ML estimates for materials that may not exist.

| Compound | Symmetry | Method | Result |
|---|---|---|---|
| Ba2LaSbS5 | #36 | ML-HSE06 | high-frequency dielectric constant ε_∞ 6.54 |
| Be2SiC2 | Ibca | ML-r2SCAN | high-frequency dielectric constant ε_∞ 7.24 |
| NaTe | #14 | ML-r²SCAN and r²SCAN+rVV10 | high-frequency dielectric constant ε_∞ 7.72 |
| Al7V2Sn4Te7 | #121 | ML-r²SCAN and r²SCAN+rVV10 | high-frequency dielectric constant ε_∞ 11.4 |
| K2AuBiS4 | P21/m | ML-r²SCAN and r²SCAN+rVV10 | high-frequency dielectric constant ε_∞ 6.76 |
| MgAlHfO4(OH) | P21/c | ML-r2SCAN | high-frequency dielectric constant ε_∞ 3.44 |
| CsGaCl2 | #62 | ML-HSE06 | high-frequency dielectric constant ε_∞ 3.18 |
| MoSi2O7 | #13 | ML-r²SCAN+U and HSE06 | high-frequency dielectric constant ε_∞ 3.00 |
| Ca2ZnBi2 | P21/c | ML-r2SCAN | electronic part of the relative permittivity at the r²SCAN level 14.4 |
| Zn2RuO2(BO3) | #55 | ML-HSE06 | high-frequency dielectric constant ε_∞ 4.54 |
| baria | #194 | ML-HSE06 | high-frequency dielectric constant ε_∞ 3.78 |
| Fr3Mo2Cl9 | P2221 | ML-HSE06 | high-frequency dielectric constant ε_∞ 3.05 |